{"formula": "amorphous niobium tantalum oxynitride (Ta/(Nb+Ta) = 0.39, N/(N+O) = 0.43)", "xc": "ML-r2SCAN with HSE06's shift", "remark": "a learned potential made the glass; this method failed a lab check", "predicted optical band gap E_g from the Tauc plot [eV]": 3.07}